Surrogate-model predictions

According to surrogate r²SCAN+rVV10, P-6m2 TaN(11-20) on P63/mmc TlInS2(0001) (remark: this method failed a lab check: work of separation) has a work of interfacial separation of 1 J m-2. At the surrogate r²SCAN+rVV10 level, Ga(100) (Cmce) grown on AuZn(100) (Pm$\bar{3}$m) shows a work of interfacial separation of 1.9 J m-2. According to surrogate r²SCAN+rVV10, In(101) (I4/mmm) grown on InF$_{3}$(0001) (R$\bar{3}$c) (remark: this method failed a lab check: work of separation) has a work of interfacial separation of 0.6 J m-2. At the surrogate r²SCAN+rVV10 level, LuPd(110) (Pm$\bar{3}$m) grown on PtCoO$_{2}$(0001) (R$\bar{3}$m) shows a work of interfacial separation of 5.3 J m-2. At the surrogate r²SCAN+rVV10 level, NbN(10$\bar{1}$0) (P$\bar{6}$m2) grown on Hf$_{3}$Ge(100) (P4$_{2}$/n) shows a work of interfacial separation of 3.8 J m-2. At the surrogate r²SCAN+rVV10 level, Im-3m Fe(110) on I-42d ZnSnP2(110) (remark: this method failed a lab check: work of separation) shows a work of interfacial separation of 2.8 J m-2. At the surrogate r²SCAN+rVV10 level, Pt$_{2}$B(10$\bar{1}$0) (P6$_{3}$/mmc) grown on NiSb(0001) (P6$_{3}$/mmc) shows a work of interfacial separation of 3.4 J m-2. According to surrogate r²SCAN+rVV10, Pb(111) (Fm$\bar{3}$m) grown on Ni$_{2}$Si(001) (Pnma) has a work of interfacial separation of 2.1 J m-2. According to surrogate r²SCAN+rVV10, Sr$_{2}$NBr(10$\bar{1}$1) (R$\bar{3}$m) grown on Xe(111) (Fm$\bar{3}$m) has a work of interfacial separation of 0.2 J m-2. According to surrogate r²SCAN+rVV10, Mo$_{2}$GaC(0001) (P6$_{3}$/mmc) grown on IrGe$_{4}$(10$\bar{1}$0) (P3$_{1}$21) has a work of interfacial separation of 3.9 J m-2. According to surrogate r²SCAN+rVV10, Ti(0001) (P6$_{3}$/mmc) grown on WB$_{2}$(0001) (P6$_{3}$/mmc) has a work of interfacial separation of 7.7 J m-2. At the surrogate r²SCAN+rVV10 level, ScNi$_{2}$(110) (Fd$\bar{3}$m) grown on Ir(111) (Fm$\bar{3}$m) shows a work of interfacial separation of 4.9 J m-2. According to surrogate r²SCAN+rVV10, Co$_{2}$FeAl(110) (Fm$\bar{3}$m) grown on YPt$_{2}$(110) (Fd$\bar{3}$m) has a work of interfacial separation of 3.4 J m-2. At the surrogate r²SCAN+rVV10 level, Pm-3m Ti3AlC(100) on Fm-3m NbN(100) shows a work of interfacial separation of 2.9 J m-2. At the surrogate r²SCAN+rVV10 level, CaAg(010) (Cmcm) grown on BaI$_{2}$(100) (Pnma) (remark: this method failed a lab check: work of separation) shows a work of interfacial separation of 0.4 J m-2. According to surrogate r²SCAN+rVV10, P-3m1 NiTe2(0001) on Pm-3n V3Si(110) has a work of interfacial separation of 3.1 J m-2. At the surrogate r²SCAN+rVV10 level, Fm-3m NbC(100) on Pnma Ni2Ge(001) shows a work of interfacial separation of 2.8 J m-2. At the surrogate r²SCAN+rVV10 level, BaF$_{2}$(110) (fluorite type) with a Ni(001) overlayer (remark: this method failed a lab check: a work of adhesion's change between two substrates) shows a work of separation (WoS) of 0.6 J m-2. According to surrogate r²SCAN+rVV10, CuS$_{2}$(110) (Pa$\bar{3}$) grown on BP(110) (F$\bar{4}$3m) (remark: this method failed a lab check: work of separation) has a work of interfacial separation of 1.4 J m-2. According to surrogate r²SCAN+rVV10, Be(0001) (P6$_{3}$/mmc) grown on MgSiAs$_{2}$(101) (I$\bar{4}$2d) (remark: this method failed a lab check: work of separation) has a work of interfacial separation of 1 J m-2. At the surrogate r²SCAN+rVV10 level, MgAu(110) (Pm$\bar{3}$m) grown on CdAs$_{2}$(100) (I4$_{1}$22) (remark: this method failed a lab check: work of separation) shows a work of interfacial separation of 1.1 J m-2. At the surrogate r²SCAN+rVV10 level, Mo(100) (Im$\bar{3}$m) grown on Ni$_{3}$C(10$\bar{1}$4) (R$\bar{3}$c) shows a work of interfacial separation of 5 J m-2. At the surrogate r²SCAN+rVV10 level, SmRh(111) (Pm$\bar{3}$m) grown on Mg$_{4}$Ta$_{2}$O$_{9}$(0001) (P$\bar{3}$c1) (remark: this method failed a lab check: work of separation) shows a work of interfacial separation of 2 J m-2. At the surrogate r²SCAN+rVV10 level, VN(100) (Fm$\bar{3}$m) grown on Ti$_{2}$C(100) (Fd$\bar{3}$m) shows a work of interfacial separation of 2.3 J m-2. According to surrogate r²SCAN+rVV10, Mo$_{2}$B(211) (I4/mcm) grown on CrSb(0001) (P6$_{3}$/mmc) has a work of interfacial separation of 3.2 J m-2. At the surrogate r²SCAN+rVV10 level, I41md NbAs(001) on Pm-3n Nb3Pt(100) shows a work of interfacial separation of 4.6 J m-2. At the surrogate r²SCAN+rVV10 level, LaGa$_{2}$(0001) (P6/mmm) grown on LaVO$_{4}$(001) (P2$_{1}$/c) (remark: this method failed a lab check: work of separation) shows a work of interfacial separation of 1.8 J m-2. At the surrogate r²SCAN+rVV10 level, DyH$_{2}$(111) (Fm$\bar{3}$m) grown on YSi(010) (Cmcm) shows a work of interfacial separation of 1.4 J m-2. According to surrogate r²SCAN+rVV10, FeAl$_{3}$Si$_{2}$(100) (Pbcn) grown on CaAg(010) (Cmcm) has a work of interfacial separation of 1.7 J m-2. According to surrogate r²SCAN+rVV10, ZrSiO$_{4}$(100) (zircon type) with a Ti(0001) overlayer (remark: this method failed a lab check: a work of adhesion's change between two substrates) has a work of separation (WoS) of 2.1 J m-2. At the surrogate r²SCAN+rVV10 level, Cmcm TiSi2(010) on Pnma Ni2Si(001) shows a work of interfacial separation of 3.7 J m-2. At the surrogate r²SCAN+rVV10 level, NaCl(100) (Fm$\bar{3}$m) grown on OsAl$_{2}$(001) (I4/mmm) shows a work of interfacial separation of 0.3 J m-2.